A fitted model's guesses for real and hypothetical materials (not calculations):

With ML-r2SCAN+U+rVV10, we obtain for K2LiVBr6 [C2/m] a predicted change in band gap per unit volumetric strain of 1.01 eV. Calculations on Sr5 Y6 [No. 14] with ML-DFT (r2SCAN) yield an elastic modulus c33 of 40 GPa. Calculations on Ag2 Ca6 Si1 [No. 164] with ML-DFT (r2SCAN) yield a mass per unit volume of 2.91 g cm⁻³. With ML-r2SCAN with spin–orbit coupling, we obtain for CsK2Bi2Cl9 [P321] a linear spin-splitting coefficient for holes of 0.0820 eV Å.